Machine-learning estimates for possibly hypothetical materials (not simulated directly)

Compound & Symmetry & System & Theory & Defect formation energy [eV] \\
\hline
monoclinic BiSe2 (bismuth selenide) & C2/m, no. 12 & neutral selenium vacancy (V_Se), in the selenium-rich limit & ML-r2SCAN+D4 & 0.65 \\
LaLuSiO5 & P21/c & neutral O vacancy, O-rich & ML-r²SCAN & 6.09 \\
orthorhombic AlPt2Si3 (aluminum platinum silicide) & Pmc21, no. 26 & neutral platinum vacancy (V_Pt), in the platinum-rich limit & ML-r²SCAN & 2.94 \\
orthorhombic MgFe3B4 (magnesium iron boride) & Cmcm, no. 63 & neutral boron vacancy (V_B), in the boron-rich limit & ML-r²SCAN & 1.41 \\
monoclinic MgMoO4 (magnesium molybdenum oxide) & C2/m, no. 12 & neutral molybdenum vacancy (V_Mo), in the molybdenum-rich limit & ML-r2SCAN+U & 11.47 \\
monoclinic Li2Zn3Si3P8 & C2, no. 5 & neutral silicon vacancy (V_Si), in the silicon-rich limit & ML-r²SCAN & 2.22 \\
cubic In3AlSb4 (indium aluminum antimonide) & P-43m, no. 215 & neutral indium vacancy (V_In), in the indium-rich limit & ML-r2SCAN+rVV10 & 2.73 \\
Y2AgSi & Amm2 & neutral Y vacancy, Y-rich & ML-r²SCAN & 3.15 \\